Q: What does ML-DFT (r2SCAN) give for Sr2Pd6BAs in R-3m, rhombohedral?
A: The ωp is 2.5 eV.